ML-DFT (r2SCAN) gives ZrNi3Mo2 intermetallic (P6_3/mmc, #194) a plasma frequency of 2.98 eV.